| formula | symmetry | theory | predicted bandgap [eV] |
|---|---|---|---|
| Rb2BaEuSb2 | P-4m2 | ML-r2SCAN+rVV10 | 0.36 |